Approximate values from a learned model for possibly hypothetical materials (not calculations)

ML-HSE06+SOC gives Al0.125Ga0.875As0.5Sb0.5/In0.6875Al0.3125As on InP(001) (remark: this method failed a lab check) a valence band discontinuity ΔEv (positive if higher in Al0.125Ga0.875As0.5Sb0.5) of 0.45 eV.
ML-HSE06+SOC predicts that the interface of Ga0.6875In0.3125Sb with In0.375Al0.625As0.75Sb0.25, coherently strained to (001)-oriented InP (remark: this method failed a lab check) has a valence band discontinuity ΔEv (positive if higher in In0.3125Ga0.6875Sb) of 0.98 eV.
ML-HSE06+SOC predicts that the interface of Cd0.5Zn0.5Te with MgTe0.6875S0.3125, coherently strained to (001)-oriented InP (remark: this method failed a lab check) has a valence band discontinuity ΔEv (positive if higher in Zn0.5Cd0.5Te) of 0.85 eV.
ML-HSE06+SOC gives In0.9375Ga0.0625As/In0.25Al0.75As on InAs(001) (remark: this method failed a lab check) a valence band discontinuity ΔEv (positive if higher in In0.9375Ga0.0625As) of 0.13 eV.
ML-HSE06+SOC gives In0.125Ga0.875As0.8125P0.1875/In0.25Al0.0625Ga0.6875P on In0.5Ga0.5P(001) (remark: this method failed a lab check) a valence band discontinuity ΔEv (positive if higher in In0.125Ga0.875As0.8125P0.1875) of 0.36 eV.
ML-HSE06+SOC predicts that the interface of Cd0.5625Zn0.4375Se with InSb, coherently strained to (110)-oriented Ge (remark: this method failed a lab check) has a valence band discontinuity ΔEv (positive if higher in Zn0.4375Cd0.5625Se) of -2.08 eV.
ML-HSE06+SOC predicts that the interface of Ga0.875Al0.125N with In0.3125Al0.1875Ga0.5N, coherently strained to (0001)-oriented In0.0625Al0.9375N (remark: this method failed a lab check) has a valence band discontinuity ΔEv (positive if higher in Al0.125Ga0.875N) of -0.37 eV.
ML-HSE06+SOC gives the interface of Ga0.8125In0.1875Sb with Zn0.4375Cd0.3125Mg0.25Se0.625Te0.375, coherently strained to (110)-oriented AlAs0.1875Sb0.8125 (remark: this method failed a lab check) a valence band discontinuity ΔEv (positive if higher in In0.1875Ga0.8125Sb) of 1.45 eV.
ML-HSE06+SOC predicts that In0.8125Al0.1875As/In0.5625Al0.4375As0.1875Sb0.8125 on AlP0.0625Sb0.9375(001) (remark: this method failed a lab check) has a valence band discontinuity ΔEv (positive if higher in In0.8125Al0.1875As) of -0.49 eV.
ML-HSE06+SOC predicts that the interface of Sn with ZnSe, coherently strained to (001)-oriented InP (remark: this method failed a lab check) has a valence band discontinuity ΔEv (positive if higher in Sn) of 1.25 eV.
ML-HSE06+SOC gives the interface of In0.0625Al0.6875Ga0.25As with ZnS, coherently strained to (001)-oriented GaAs (remark: this method failed a lab check) a valence band discontinuity ΔEv (positive if higher in In0.0625Al0.6875Ga0.25As) of 1.10 eV.
ML-HSE06+SOC predicts that Al0.8125Ga0.1875As0.25Sb0.75/GaSb on InAs(001) (remark: this method failed a lab check) has a valence band discontinuity ΔEv (positive if higher in Al0.8125Ga0.1875As0.25Sb0.75) of -0.48 eV.
ML-HSE06+SOC predicts that the interface of Mg0.75Zn0.25Se with In0.1875Al0.8125As0.3125P0.6875, coherently strained to (001)-oriented GaAs (remark: this method failed a lab check) has a valence band discontinuity ΔEv (positive if higher in Zn0.25Mg0.75Se) of -0.91 eV.
ML-HSE06+SOC predicts that the interface of Ga0.3125Al0.6875As with InP, coherently strained to (110)-oriented GaAs (remark: this method failed a lab check) has a valence band discontinuity ΔEv (positive if higher in Al0.6875Ga0.3125As) of -0.14 eV.
ML-HSE06+SOC gives the interface of GaSb with Cd0.9375Zn0.0625Se, coherently strained to (001)-oriented GaSb (remark: this method failed a lab check) a valence band discontinuity ΔEv (positive if higher in GaSb) of 1.42 eV.
ML-HSE06+SOC predicts that Hg0.375Cd0.625S0.0625Se0.9375/In0.125Al0.875As0.25Sb0.75 on Zn0.125Cd0.875Se(001) (remark: this method failed a lab check) has a valence band discontinuity ΔEv (positive if higher in Hg0.375Cd0.625S0.0625Se0.9375) of -0.75 eV.
ML-HSE06+SOC gives the interface of InAs with Al0.8125In0.1875Sb, coherently strained to (110)-oriented InSb (remark: this method failed a lab check) a valence band discontinuity ΔEv (positive if higher in InAs) of -0.07 eV.
ML-HSE06+SOC predicts that InAs0.625P0.375/Al0.625Ga0.375As0.25Sb0.75 on InP(110) (remark: this method failed a lab check) has a valence band discontinuity ΔEv (positive if higher in InAs0.625P0.375) of -0.44 eV.
ML-HSE06+SOC gives the interface of Ga0.25In0.75As with Al0.375In0.625As, coherently strained to (001)-oriented GaAs (remark: this method failed a lab check) a valence band discontinuity ΔEv (positive if higher in In0.75Ga0.25As) of 0.23 eV.
ML-HSE06+SOC gives the interface of Ge with Hg0.1875Zn0.375Mg0.4375S, coherently strained to (001)-oriented Si0.03Ge0.97 (remark: this method failed a lab check) a valence band discontinuity ΔEv (positive if higher in Ge) of 2.10 eV.
ML-HSE06+SOC gives the interface of GaP0.1875As0.8125 with Ge, coherently strained to (110)-oriented Sn (remark: this method failed a lab check) a valence band discontinuity ΔEv (positive if higher in GaAs0.8125P0.1875) of -0.49 eV.
ML-HSE06+SOC predicts that the interface of In0.4375Al0.25Ga0.3125As0.375P0.625 with AlP0.25As0.75, coherently strained to (110)-oriented GaAs (remark: this method failed a lab check) has a valence band discontinuity ΔEv (positive if higher in In0.4375Al0.25Ga0.3125As0.375P0.625) of 0.31 eV.
ML-HSE06+SOC gives the interface of Cd0.375Hg0.625S with Al0.25In0.75As, coherently strained to (110)-oriented InAs (remark: this method failed a lab check) a valence band discontinuity ΔEv (positive if higher in Hg0.625Cd0.375S) of -0.60 eV.
ML-HSE06+SOC gives the interface of Ga0.5In0.5As with In0.3125Al0.6875As0.8125Sb0.1875, coherently strained to (001)-oriented InP (remark: this method failed a lab check) a valence band discontinuity ΔEv (positive if higher in In0.5Ga0.5As) of 0.11 eV.